Estimates for ideal, clean interfaces

K(110) on TaN(10−11) (ε-TaN structure) by ML-predicted r2SCAN+rVV10 (remark: this method has passed no lab check, and failed one on pairs that react) → W_sep 1.14 J m-2
vanadium (110) deposited on MgB-ended magnesium diboride (10−14) by ML-predicted r2SCAN+rVV10 (remark: this method has passed no lab check, and failed one on pairs that react) → W_sep 3.82 J m-2
MgPd (100) covered by molybdenum (111) by ML-predicted r2SCAN+rVV10 → W_sep 3.76 J m-2
pentamolybdenum trisilicide (101) covered by Ti5Se4 (100) by ML-predicted r2SCAN+rVV10 → W_sep 1.75 J m-2
Li2CeP2 (0001) covered by platinum diselenide (0001) by ML-predicted r2SCAN+rVV10 (remark: this method failed a lab check: work of separation) → W_sep 0.49 J m-2
MgAu (111) covered by bismuth iridate (111) by ML-predicted r2SCAN+rVV10 → W_sep 2.45 J m-2
iridium (100) covered by sodium (110) by ML-predicted r2SCAN+rVV10 → W_sep 2 J m-2
trinickel diselenide (01-12) covered by rhenium (0001) by ML-predicted r2SCAN+rVV10 → W_sep 2.66 J m-2